Properties predicted by machine learning for materials that may not exist (not simulated directly)

We ran ML-r2SCAN meta-GGA on vanadium germanide (V₃Ge) (#223) and found that its A^U is 0.164. When cubic Laves phase Pt₂Ce is calculated with ML-r2SCAN meta-GGA, the A^U is 0.170. When intermetallic Zr₂TaAg (#47) is calculated with ML-r2SCAN meta-GGA, the A^U is 1.26. We ran ML-r2SCAN meta-GGA on Ti₂CaGeO₆ (#38) and found that its A^U is 1.48. When TlDyCs₂Sb₆S₁₃ (#15) is calculated with ML-r²SCAN+rVV10, the A^U is 0.80. When AgAl3 (Pm-3m) is calculated with ML-r2SCAN meta-GGA, the A^U is 0.255. When intermetallic HoHg₃ (#19) is calculated with ML-r2SCAN meta-GGA, the A^U is 0.41. When magnesium manganese nickel boride (Mg₂MnNi₅B₂) (#127) is calculated with ML-r2SCAN meta-GGA, the A^U is 0.69. We ran ML-r2SCAN meta-GGA on NdMnB4 (I4/m) and found that its A^U is 0.142. We ran ML-r2SCAN meta-GGA on intermetallic ZrZn₂V₃ (#191) and found that its A^U is 0.131. We ran ML-r2SCAN meta-GGA on YBiSc₂B₄O₁₂ (#1) and found that its A^U is 1.15. When intermetallic Ca₁₅Mn (#187) is calculated with ML-r2SCAN meta-GGA, the A^U is 1.50. When palladium phosphide (Pd₁₅P₂) (#148) is calculated with ML-r2SCAN meta-GGA, the A^U is 1.95. We ran ML-r2SCAN meta-GGA on Ti₇Si₁₆TeO₄₈ (#82) and found that its A^U is 0.98. We ran ML-r2SCAN meta-GGA on intermetallic MgCoCu₄Ga₂ (#123) and found that its A^U is 4.1. When Bi₃PaSc₂₄Li₂Te₉ (#12) is calculated with ML-r2SCAN meta-GGA, the A^U is 0.40. When intermetallic Fe₂Ir₉Sn (#123) is calculated with ML-r2SCAN meta-GGA, the A^U is 0.47. We ran ML-r2SCAN meta-GGA on calcium boride (CaB₁₂) (#225) and found that its A^U is 0.263. We ran ML-r2SCAN meta-GGA on intermetallic La₂MgPt₂ (#12) and found that its A^U is 0.68. We ran ML-r2SCAN meta-GGA on TaHoNaCsO₅ (#129) and found that its A^U is 1.05. When Zn₉Ca₆Po (#187) is calculated with ML-r2SCAN meta-GGA, the A^U is 0.270. When Ir₆Hg₁₆Co₂Sc₃YLa₄ (#38) is calculated with ML-r2SCAN meta-GGA, the A^U is 0.61. We ran ML-r2SCAN meta-GGA on Hf₃Ag₂OF₁₂ (#166) and found that its A^U is 0.52. We ran ML-r2SCAN meta-GGA on Ho₅O₁₀Se₂Br₃ (#12) and found that its A^U is 2.12. When Ag₂FeV₆La₂K₃O₂₀ (#14) is calculated with ML-r²SCAN+U, the A^U is 0.39. We ran ML-r²SCAN+rVV10 on C₁₃H₇CdClSe₅ (#2) and found that its A^U is 3.7. When Co₂Ge₃O₃ (#148) is calculated with ML-r2SCAN meta-GGA, the A^U is 0.178. When Pd₃SnGaZnZr (#47) is calculated with ML-r2SCAN meta-GGA, the A^U is 1.82. We ran ML-r2SCAN meta-GGA on Ba3Y3Sc10O24 (Pmmn) and found that its A^U is 0.145. We ran ML-r²SCAN+rVV10 on NiTa₂Po₆ (#12) and found that its A^U is 4.1. When Cr₅Mn₂B₄S (#70) is calculated with ML-r2SCAN meta-GGA, the A^U is 0.196. We ran ML-r2SCAN meta-GGA on Zr4Ta4IrRh (I4/mmm) and found that its A^U is 0.141.